These calculated values have been blurred a little, so none is exact

| formula | symmetry | case | functional | remark | result |
|---|---|---|---|---|---|
| α-GaN | - | F at a N site | approximate HSE06 | - | ε(+2/0) above the valence band maximum 2.83 eV |
| theta-Al2O3 | C2/m | vacant O site next to a V_O vacancy | approximate HSE06 | at or just beyond a band edge in HSE06 | E(-1/-2) − E_VBM 6.91 eV |
| monoclinic HfO2 | - | one C atom in place of a host O atom and the O vacancy on neighbouring sites | approximate HSE06 | C_O–v_O(+8) may not be converged; C_O–v_O(+6) may not be converged | ε(+8/+6) above the valence band maximum 1.32 eV |